The ML-estimated melting point of AgF4 is 369 K.